# Predictions of a model fitted to DFT for real and hypothetical materials (not calculations)

formula  symmetry  case  functional  remark  result
CdSe  P63mc  Cd migration by the vacancy mechanism, charge: 2, path: the easiest  ML-HSE06 on a learned potential's paths  -  migration barrier 0.83 eV
CdInSbS  Pmn21  -  ML-HSE  without LO-TO splitting  top zone-centre optical mode 282 cm-1
antifluorite K2S (110) with a monoclinic XeF4 (10-2) overlayer, fit 2  -  -  ML-r²SCAN+rVV10 with HSE06 band edges  -  valence band step from the substrate to the film -1.84 eV
H29C29S4N3O5  #148  sulfur interstitial migration, ion charge: 1, path: the easiest  ML-HSE06 on a learned potential's paths  -  migration barrier 0.80 eV
Ga (010)/MnP-structured NiSi (011) interface  -  -  ML-r²SCAN+rVV10  this method failed a lab check  work of separation W_sep 2.25 J/m2
Sr7V8WO32  #82  -  ML-r²SCANh  -  predicted E_gap 2.67 eV
Er5Si4  #14  -  ML-r²SCAN  -  modulus of elasticity in shear 47.2 GPa
BaAgFeNbO6  #216  -  ML-HSE  without LO-TO splitting  top zone-centre optical mode 771 cm-1
ordered Na1.5Li1.5Y2Tl3F12  #150  -  ML-HSE  -  predicted E_gap 5.51 eV
BaBeH3Cl  P3m1  -  ML-HSE  -  predicted E_gap 4.47 eV
Mg9Cr4Te6Mo3O36  P-1  (001) surface, from the bulk band edges  ML-r²SCAN  -  ionization potential (IP) 5.40 eV
BiO(NO3)  #39  -  ML-r²SCAN+rVV10  -  modulus of elasticity in shear 20.7 GPa